Machine-learning estimates, not calculations

At the surrogate r2SCAN+rVV10 level, the fcc Co(110)/Rh(100) interface shows a work of separation of 4.33 J/m².
At the surrogate r2SCAN+rVV10 level, Fm-3m TiN(100) on I4/mcm Zr2Si(001) shows a work of separation of 3.09 J/m².
At the surrogate r2SCAN+rVV10 level, the Re(0001)/Mg(101̄0) interface shows a work of separation of 2.66 J/m².
According to surrogate r2SCAN+rVV10, the CaI₂(0001)/LiBr(100) interface has a work of separation of 0.17 J/m².
According to surrogate r2SCAN+rVV10, I4122 CdAs2(100) on R3m InSe(0001) has a work of separation of 0.35 J/m².
At the surrogate r2SCAN+rVV10 level, the Ir₂P(111)/V₃Si(100) interface shows a work of separation of 4.8 J/m².
According to surrogate r2SCAN+rVV10, P-6m2 GaSe(0001) on I4/mmm Ca4Bi2O(001) has a work of separation of 0.33 J/m².
At the surrogate r2SCAN+rVV10 level, the Sr₃P₂O₈(0001)/CaMg₂Sb₂(0001) interface shows a work of separation of 0.76 J/m².